## KPbMgAsSe4 [Imma], (010) surface
ML-DFT (r2SCAN) results
γ_surf: 0.2 J/m^2

## KYSe2(0001) surface [R-3m, rhombohedral]
ML-r2SCAN+rVV10 results
γ_surf: 0.6 J/m^2

## Te2In3O6(11-22) surface [P-62m, hexagonal]
ML-DFT (r2SCAN) results
γ_surf: 0.3 J/m^2

## Ba2CaGa(312) surface [P4/mmm, tetragonal]
ML-DFT (r2SCAN) results
γ_surf: 0.4 J/m^2

## LuP3O9 [Cc], (010) surface
ML-DFT (r2SCAN) results
γ_surf: 1.1 J/m^2

## Nb4W2Ga3C3(001) surface [C2/c, monoclinic]
ML-DFT (r2SCAN) results
γ_surf: 2.1 J/m^2

## K2LiSbSe4(101) surface [I-4, tetragonal]
ML-DFT (r2SCAN) results
γ_surf: 0.2 J/m^2

## Zr6P2N(20-1) surface [C2/m, monoclinic]
ML-DFT (PBEsol) results
γ_surf: 2.0 J/m^2